Rough figures, taken from calculations and perturbed at random.

We report the approximate r²SCAN bulk-to-interface segregation energy ΔE_seg (GaAs bulk reference) for substitutional P on the As site at the AlAs/GaAs(001) interface (0.78×10¹⁴ per cm²) as about -0.05 eV.
Modelling C substituting for N paired with Al substituting for Si in Si2N2O (Cmc21) (remark: the host may rearrange around Al_Si–C_N(+2)) with approximate HSE06, one finds that the metastable (+2/+1) CTL below the CBM is about 5.58 eV.
Property: Eb for F_O• + Mg_Ga× → (F_O-Mg_Ga)• (positive if bound); system: Mg substituting for Ga paired with F substituting for O in monoclinic Ga2O3; approximate HSE06 value: about 0.70 eV.
Result for diffusion of N-site C via N vacancies in hexagonal BN (net charge 0), approximate HSE06 level, 3D migration energy barrier Em: about 6.30 eV.
